formula	space group	system	method	total energy change on exchanging the positions of two nearby atoms [eV]
orthorhombic vanadium monoboride	Pnma, #62	B–V exchange defect, charge: 0	ML-r²SCAN	8.7
orthorhombic MgZnSb4	F222, #22	pair of Zn_Mg and Mg_Zn antisite defects, charge: 0	ML-r²SCAN	0.0
orthorhombic Ba3U4O12	Pnc2, #30	pair of Ba_U and U_Ba antisite defects, charge: 0	ML-r²SCAN	2.9
triclinic FeMo3S4	P-1, #2	pair of Fe_Mo and Mo_Fe antisite defects, charge: 0	ML-r²SCAN	2.0
rynersonite (calcium metatantalate)	-	pair of Ca_Ta and Ta_Ca antisite defects, charge: 0	ML-r²SCAN	4.0
triclinic Bi2W2O9	P-1, #2	pair of Bi_W and W_Bi antisite defects, charge: 0	ML-r²SCAN	2.9
orthorhombic Nb2IrB2	Pnnm, #58	pair of B_Ir and Ir_B antisite defects, charge: 0	ML-r²SCAN	3.4
SnZrO4	I41md	Zr and Sn on each other's sites, charge: 0	ML-r²SCAN	-0.1
Lu6Ti4O17	P2/c	Ti and Lu on each other's sites, charge: 0	ML-r²SCAN	1.3
trigonal Co3NiSb4	P-3m1, #164	pair of Sb_Co and Co_Sb antisite defects, charge: 0	ML-r²SCAN	3.5
SrIn2O4	P-1	Sr and In on each other's sites, charge: 0	ML-r²SCAN	1.3
orthorhombic TaHf15	Cmmm, #65	pair of Hf_Ta and Ta_Hf antisite defects, charge: 0	ML-r²SCAN	0.1